## LaRhPO (space group C222), (201) surface
ML-r2SCAN results
electron work function: 3.47 eV

## ZrB2P2 (space group Immm), (130) surface
ML-r2SCAN results
electron work function: 4.58 eV

## IrP3 (space group Im-3), (310) surface
ML-r2SCAN results
electron work function: 4.93 eV

## orthorhombic Pt3Hf (space group Pmma), (1 0 2) surface plane
ML-r2SCAN results
electron work function: 4.86 eV